Rough figures, taken from calculations and perturbed at random.

Property: ΔE_seg per defect; system: a Σ13(320) grain boundary in Mo with S in hole 1 and C in hole 2; approximate r²SCAN value: about -2.2 eV.
The p-SBH for trinickel boride (010) (Pnma) on top of Ge4As2Te7(0001) (R-3m) (remark: this method failed a lab check: a barrier's change between two metals on one substrate), according to approximate r²SCAN+rVV10 with HSE06 band edges, is about 0.14 eV.
Question: For the Σ = 11 (113) boundary in iridium with phosphorus segregated to the large-volume substitutional site in a supercell 2 times the base cell, what is the ΔE_seg per defect in approximate LDA (Quantum ESPRESSO, on a learned potential's structure, mesh ang: 32)? Answer: -0.95 eV.
For the binding energy (energy released on pairing) for Fermi level at the host's own trapped hole's level of the tungsten-magnesium pair (WHf–MgHf) in baddeleyite-type HfO2 (remark: the host may rearrange around Mg_Hf–W_Hf(+2); the host may rearrange around Mg_Hf(+2)), approximate HSE yields -0.70 eV.
For Si in place of Ge at the interface of GaAs on Ge(001) (0.78×10¹⁴ per cm²), the approximate r²SCAN change in the band offsets of GaAs relative to Ge is about 0.0 eV.
For the valence band offset of antimonene with respect to GaS of monolayer gallium(II) sulfide stacked on monolayer antimonene (remark: this method failed a lab check: barrier for holes), approximate r²SCAN+rVV10 with HSE06 band edges yields 2.25 eV.
With exchange and correlation described by approximate HSE, the binding energy (energy released on pairing) for Fermi energy at the conduction band edge for the zinc-silicon pair (ZnIn–SiIn) in c-In2O3 is about 0.6 eV.
Approximate r²SCAN puts the lowest site segregation energy ΔE_seg for Si in hcp Co at 850 K at 0.0 eV.
Modelling monolayer α-In2Se3 (octahedral In down) on PdBi2 with approximate r²SCAN+rVV10, one finds that the Wad (unrelaxed) is about 0.43 J m-2.
System: monolayer platinum ditelluride stacked on monolayer Mo0.5W0.5Se2; functional: approximate r²SCAN+rVV10 with HSE06 band edges; conduction band offset of PtTe2 with respect to Mo0.5W0.5Se2: about -0.1 eV.
For Ge migration by the interstitial mechanism in Ga2O3 (C2/m, β-phase, charge +2), approximate r²SCAN gives the (1 0 0) in-plane migration barrier (upper bound) as about 1.48 eV.
